Calculated results with some random noise added

We ran approximate hybrid DFT (HSE06) on a silicon dopant on an indium site complexed with an oxygen dopant on a phosphorus site in InP and found that its E_b (energy cost of separating the pair) for neutral pair from neutral constituents is 0.97 eV. When a titanium dopant on an indium site complexed with a silicon dopant on an indium site in bixbyite In2O3 is calculated with approximate hybrid DFT (HSE06), the E_b (energy cost of separating the pair) for (Si_In–Ti_In)^••• formed from Si_In^• + Ti_In^• + h⁺ is 0.32 eV. We ran approximate hybrid DFT (HSE06) on a nitrogen dopant on an oxygen site complexed with an aluminum dopant on a magnesium site in MgO and found that its transition level ε(+2/+1) measured from the VBM is 0.67 eV. When the selenium vacancy complexed with an indium dopant on a zinc site in ZnSe is calculated with approximate hybrid DFT (HSE06), the transition level ε(+1/-1) measured from the VBM is 1.87 eV. When an arsenic dopant on a nitrogen site complexed with an arsenic dopant on a nitrogen site in GaN is calculated with approximate hybrid DFT (HSE06), the transition level ε(+2/+1) measured from the VBM is 0.82 eV. We ran approximate hybrid DFT (HSE06) on the oxygen vacancy complexed with a lanthanum dopant on a zirconium site in m-ZrO2 and found that its E_b (energy cost of separating the pair) for Fermi energy at the conduction band edge is 0.29 eV. We ran approximate hybrid DFT (HSE06) on a silicon dopant on a hafnium site complexed with a silicon dopant on a hafnium site in o-HfO2 [Pca21] and found that its E_b (energy cost of separating the pair) for (Si_Hf–Si_Hf)′′ formed from Si_Hf′ + Si_Hf′ is 1.75 eV. We ran approximate hybrid DFT (HSE06) on S on P's site next to a vacancy of P in zinc-blende GaP [F-43m] (remark: the host may rearrange around S_P–v_P(0); S_P–v_P can rearrange into a lower defect; v_P can rearrange into a lower defect) and found that its E_b (energy cost of separating the pair) for Fermi energy at mid-gap is 0.9 eV. We ran approximate hybrid DFT (HSE06) on F on O's site next to Si on Hf's site in HfZrO4 [Pc] (an ordered alloy) (remark: some electrons of F_O–Si_Hf(-5) may be the host's own; F_O–Si_Hf(-5) may not be converged; some electrons of Si_Hf(-2) may be the host's own) and found that its E_b (energy cost of separating the pair) for Fermi energy at the conduction band edge is 1.04 eV. We ran approximate DFT (r2SCAN) on H migration by the interstitial mechanism in Al2O3 [C2/m] (θ-phase, charge -1) and found that its migration barrier along [0 1 0] is 1.83 eV. We ran approximate hybrid DFT (HSE06) on B on Si's site next to N on O's site in HfSiO4 [I41/amd] and found that its E_b (energy cost of separating the pair) for (B_Si–N_O)^••• formed from B_Si′ + N_O^•••• is 4.23 eV. We ran approximate hybrid DFT (HSE06) on a carbon-on-silicon antisite complexed with an arsenic dopant on a silicon site in 4H-SiC [P63mc] and found that its E_b (energy cost of separating the pair) for neutral pair from neutral constituents is 0.01 eV. When He_i migration in WSe2 [P63/mmc] (bulk 2H, neutral) is calculated with approximate DFT (r2SCAN), the barrier to migration along the (0 0 1) plane is 1.05 eV. We ran approximate hybrid DFT (HSE06) on the gallium vacancy complexed with a zinc dopant on a gallium site in GaAs (remark: Zn_Ga–v_Ga can rearrange into a lower defect) and found that its transition level ε(-3/-4) measured from the VBM is 1.63 eV. We ran approximate hybrid DFT (HSE06) on a strontium dopant on a lanthanum site complexed with a magnesium dopant on an aluminum site in rhombohedral LaAlO3 (remark: the host may rearrange around Mg_Al–Sr_La(+1)) and found that its E_b (energy cost of separating the pair) for (Mg_Al–Sr_La)^• formed from Mg_Al^• + Sr_La^× is 0.63 eV. We ran approximate hybrid DFT (HSE06) on a hydrogen interstitial defect complexed with a hydrogen interstitial defect in c-BN and found that its E_b (energy cost of separating the pair) for neutral pair from neutral constituents is 3.51 eV. When Fe_i migration in Y2O3 [Ia-3] (bixbyite, +3 charge state, unpaired electrons: 5) is calculated with approximate DFT (r2SCAN), the migration barrier in all three dimensions is 1.31 eV. We ran approximate hybrid DFT (HSE06) on a fluorine interstitial defect complexed with indium at a substitutional site in Ge and found that its E_b (energy cost of separating the pair) for (In_Ge–F_i)′′ formed from In_Ge′ + F_i′ is -0.21 eV. When F_i migration in TiO2 [I41/amd] (anatase, -1 charge state) is calculated with approximate hybrid DFT (HSE06), the migration barrier in all three dimensions is 0.07 eV. When a native oxygen interstitial complexed with a hydrogen interstitial defect in alpha-quartz SiO2 [P3221] is calculated with approximate hybrid DFT (HSE06), the transition level ε(0/-1) measured from the VBM is 2.71 eV. We ran approximate hybrid DFT (HSE06) on silicon at a substitutional site complexed with magnesium at a substitutional site in C [Fd-3m] and found that its E_b (energy cost of separating the pair) for (Mg_C–Si_C)^× formed from Mg_C^× + Si_C^× is 2.89 eV. We ran approximate DFT (r2SCAN) on the nitrogen–vacancy pair moving on the silicon sublattice in Si (neutral, unpaired electrons: 1) (remark: The program warned of excitonic_instability at the lowest form or on the highest hop, so an electronic state may not be the lowest) and found that its migration barrier in all three dimensions is 3.06 eV. When a hydrogen interstitial defect complexed with a magnesium dopant on an aluminum site in AlN is calculated with approximate hybrid DFT (HSE06), the transition level ε(+1/0) measured down from the CBM is 5.51 eV. When N on O's site in ZrSiO4 [I41/amd] is calculated with approximate hybrid DFT (HSE06) (remark: N_O(+5) can rearrange into a lower defect; N_O(+5) may not be converged; the host may rearrange around N_O(+4); the host may rearrange around N_O(+5)), the transition level ε(+5/+4) measured from the VBM is 1.01 eV.